Estimated by a model fitted to DFT

Q: What does ML-predicted r²SCAN+rVV10 give for Fm-3m TiN(100) on Cmmm BiTi8O7(010)?
A: The work of separation W$_{sep}$ is 2.1 J m⁻².